Machine-learning estimates, not calculations

Q: What does estimated r2SCAN+rVV10 give for Cmcm ZrSi2(010) on Pm-3m LuMg(111)?
A: The work of separation is 3.23 J/m².

Q: What does estimated r2SCAN+rVV10 give for P63/mmc MnSb(10-10) on P4/mmm TiAl(001)?
A: The work of separation is 3.03 J/m².